Sr8Zn2Ge3S13 (space group P21/c); ML-r2SCAN; κ_ph,min 0.680 W m⁻¹ K⁻¹
GaCu3Si8Ni6Pt2 (space group I41md); ML-r2SCAN; solar-weighted absorptance of an optically thick sample 43.2 %
NbTi3B3O13 (space group R3, rhombohedral), temp. 300 K; ML-r2SCAN; upper cut-off frequency enclosing 50% of the integrated spectral thermal conductivity κ(ω) 81.7 cm^-1
SnPd2Te (space group P-6m2, hexagonal); ML-r2SCAN; reflectivity (650 nm) 62.6 %
Cd2Sr4SbAs2P (space group I-4, tetragonal); ML-r2SCAN+rVV10 and r2SCAN; highest e_31,f under substrate clamping 0.292 C/m2
PdNi3Si4 (space group Pm, monoclinic); ML-r2SCAN; CIELAB lightness 75.7
K4YHo3Te16 (space group P-1); ML-r2SCAN+rVV10 and r2SCAN; hole Fröhlich coupling constant 1.09
Cr2PtS4 (space group Fd-3m, cubic); ML-r2SCAN; ε_2^inter(1.5 eV) 5.83